Rough figures, taken from calculations and perturbed at random

diamond cubic Si in Fd-3m, single As atom replacing Si paired with Pt occupying one Si site at nearest-neighbour distance by approximate HSE06 -> binding energy (positive if they attract) (Fermi level at the valence band's top) -0.11 eV
diamond, first-neighbour pair formed by the Si_C substitutional defect and a vacancy on the C sublattice by approximate HSE06 -> binding energy for Si_C(0) + v_C(+1) → Si_C–v_C(+1) 4.17 eV
wurtzite GaN in P63mc, O_N-H_i complex by approximate HSE06 -> energy gain upon O_N(+1) + H_i(-1) → O_N–H_i(0) 0.59 eV
zinc-blende InP in F-43m, complex of one Zn atom in place of a host In atom and S occupying one P site at nearest-neighbour separation by approximate HSE06 -> binding energy in the neutral charge state 1.56 eV
zinc-blende ZnSe, nearest-neighbor pair of a nitrogen atom occupying a selenium site and lithium substituting for zinc by approximate HSE06 (remark: the host may rearrange around Li_Zn–N_Se(+1)) -> binding energy (positive if they attract) (Fermi level at the valence band's top) 0.7 eV
rhombohedral LaAlO3, Mg on Al's site next to Sr on La's site by approximate HSE06 -> fixed-charge binding energy (q = -2) 0.17 eV
diamond-cubic Ge in Fd-3m, nearest-neighbour pair of Sn occupying one Ge site and substitutional N on the Ge site by approximate HSE06 -> neutral complex dissociation energy 0.52 eV
polar orthorhombic HfO2, complex of an aluminum atom occupying a hafnium site and strontium at a hafnium site by approximate HSE06 (remark: the host may rearrange around Al_Hf–Sr_Hf(0)) -> binding energy for Al_Hf(0) + Sr_Hf(0) → Al_Hf–Sr_Hf(0) 1.15 eV
cubic Y2O3, nearest-neighbor pair of substitutional N on the O sublattice and a Ca atom occupying an Y site by approximate HSE06 -> binding energy (attraction positive) for Ca_Y(-1) + N_O(+2) → Ca_Y–N_O(+1) 0.71 eV
monoclinic ZrO2, Nb on Zr's site next to Sc on Zr's site by approximate HSE06 -> binding energy for Nb_Zr(-1) + Sc_Zr(-1) → Nb_Zr–Sc_Zr(-2) -0.02 eV